Surrogate-model predictions

compound & theory & work of separation per unit area [J/m²] \\
\hline
cubic LaMg (100)/hexagonal LaZn$_{5}$ (10$\bar{1}$0) interface & ML-estimated r²SCAN+rVV10 & 2.32 \\
rhombohedral KDyS$_{2}$ (10$\bar{1}$4)/cubic Ge (110) interface & ML-estimated r²SCAN+rVV10 & 0.62 \\